According to ML-r²SCAN with HSE06 band edges, the N(O) defect in NASICON-type RbSn₂P₃O₁₂ (remark: further charges may be stable) has a charge-state transition level (0/−) referenced to the VBM of 3.13 eV.